Approximate values: calculated results with some random noise added.

The electron barrier from the lower sheet into the upper obtained with approximate r2SCAN+rVV10 with HSE06 band edges for the PtSeS/HfSe2 vdW heterojunction is -0.1 eV.
The approximate r2SCAN+rVV10 result for the work of separation of Bi (0001) on top of TiN (110) is 0.6 J/m².
Using approximate DFT-r2SCAN, we find that the upper bound on the migration barrier (in all three dimensions) for Al migration by the interstitial mechanism in SiC (P63mc, 4H, charge +3) is about 3.6 eV.
In the approximate DFT-HSE06 description of Sn on Ga's site next to Sn on In's site in InGaZnO4 (P2/m, an ordered alloy), the binding energy (positive if they attract) (Sn_Ga(+1) + Sn_In(+1) → Sn_Ga–Sn_In(+2)) is about -0.56 eV.
If you need the binding energy (positive if they attract) (Fermi level at mid-gap) for the (N(O)–N(O)) defect complex in periclase (MgO), approximate DFT-HSE06 gives -0.44 eV.
Evaluating the hole barrier from the first layer into the second for the InAs–In0.8125Al0.1875As0.9375Sb0.0625 heterointerface grown on GaSb(001) with approximate HSE06 + spin-orbit coupling gives about 0.14 eV.
Q: What is the approximate DFT-HSE06 segregation energy (from the interior of In0.5Ga0.5P) for Al in place of Ga or In at the interface of In0.5Ga0.5P on GaAs(001) (1.56×10¹⁴ per cm²)? A: 0.06 eV.
[approximate DFT-r2SCAN] The migration barrier (within the (0 0 1) plane) for Cl migration by the interstitial mechanism in MoS2 (P63/mmc, bulk 2H, charge -1) (remark: r2SCAN's barrier changed by -0.26 eV from the smaller supercell to the larger, so it may not be converged in the cell's size) is about 0.78 eV.
Evaluating the hole barrier for the largely disordered TiTl/a-HfO2 interface, interfacial oxygen 4.5 nm⁻² (remark: a learned potential made the glass; doubtful) with approximate r2SCAN with HSE06 band edges gives 3.97 eV.
